Machine-learning estimates, not calculations

surrogate r2SCAN+rVV10 run on I222 Ag2BaSnS4(001) on R-3c MgCO3(10-14) finished: work of separation (WoS) = 0.3 J/m²
surrogate r2SCAN+rVV10 run on tetragonal Ta₂Ni(211)/fcc Pd(110) interface finished: work of separation (WoS) = 5.7 J/m²
surrogate r2SCAN+rVV10 run on cubic ScAl₃(110)/orthorhombic Sc₂S₃(001) interface (remark: this method failed a lab check: work of separation) finished: work of separation (WoS) = 1.2 J/m²
surrogate r2SCAN+rVV10 run on Pm-3m AuZn(110) on R-3m HgIn(10-14) finished: work of separation (WoS) = 1.5 J/m²
surrogate r2SCAN+rVV10 run on rhombohedral InF₃(011̄2)/orthorhombic ScAlN₂(100) [wurtzite (11-20)] interface finished: work of separation (WoS) = 2.9 J/m²
surrogate r2SCAN+rVV10 run on bcc Ta(100)/zircon-type TbAsO₄(110) interface (remark: this method failed a lab check: work of separation) finished: work of separation (WoS) = 2.3 J/m²
surrogate r2SCAN+rVV10 run on orthorhombic HfSi(210)/trigonal CaMg₂As₂(0001) interface (remark: this method failed a lab check: work of separation) finished: work of separation (WoS) = 1.1 J/m²
surrogate r2SCAN+rVV10 run on rhombohedral SrCN₂(011̄2)/tetragonal AlGaAs₂(001) [zincblende (100)] interface finished: work of separation (WoS) = 0.8 J/m²
surrogate r2SCAN+rVV10 run on Cu(001)/scheelite-structured CaMoO₄(001) (remark: this method failed a lab check: a work of adhesion's change between two substrates) finished: interfacial cleavage energy = 0.7 J/m²
surrogate r2SCAN+rVV10 run on body-centered tetragonal In(001)/orthorhombic PtO₂(010) interface (remark: this method failed a lab check: work of separation) finished: work of separation (WoS) = 3 J/m²
surrogate r2SCAN+rVV10 run on P63/mmc TaS2(0001) on Fm-3m Co2MnSi(110) finished: work of separation (WoS) = 1.5 J/m²
surrogate r2SCAN+rVV10 run on fcc Al(111)/hexagonal Nb₅N₆(0001) interface finished: work of separation (WoS) = 1.9 J/m²
surrogate r2SCAN+rVV10 run on P63/mmc Zr(10-11) on P21/c MoO2(10-1) finished: work of separation (WoS) = 4.2 J/m²
surrogate r2SCAN+rVV10 run on α2-Ti₃Al(0001)/rhombohedral La₄Ti₃O₁₂(0001) interface (remark: this method failed a lab check: work of separation) finished: work of separation (WoS) = 2.2 J/m²
surrogate r2SCAN+rVV10 run on cubic YbHg(111)/cubic Fe(100) interface finished: work of separation (WoS) = 2.1 J/m²
surrogate r2SCAN+rVV10 run on P4/mmm TaRu(101) on P-6m2 MoC(11-20) finished: work of separation (WoS) = 4.6 J/m²
surrogate r2SCAN+rVV10 run on bcc Li(110)/cubic ScS(100) interface finished: work of separation (WoS) = 0.7 J/m²
surrogate r2SCAN+rVV10 run on orthorhombic SrSn(010)/413 MAX phase AlTi₄N₃(0001) interface finished: work of separation (WoS) = 1.8 J/m²
surrogate r2SCAN+rVV10 run on Cmcm NiB(010) on F-43m NiMnSb(111) finished: work of separation (WoS) = 3.2 J/m²
surrogate r2SCAN+rVV10 run on stannite Cu₂CdGeTe₄(001)/rhombohedral RbLaO₂(0001) interface finished: work of separation (WoS) = 0.3 J/m²
surrogate r2SCAN+rVV10 run on tetragonal SnO₂(101)/monoclinic LuTaO₄(111̄) interface finished: work of separation (WoS) = 1.5 J/m²
surrogate r2SCAN+rVV10 run on cubic Ir(110)/cubic ScPt(110) interface finished: work of separation (WoS) = 4.6 J/m²
surrogate r2SCAN+rVV10 run on P4/mmm FePd(101) on P6/mmm YSi2(11-20) finished: work of separation (WoS) = 2.7 J/m²
surrogate r2SCAN+rVV10 run on AuCu3-type TmIn₃(110)/tetragonal SnO(001) interface (remark: this method failed a lab check: work of separation) finished: work of separation (WoS) = 0.7 J/m²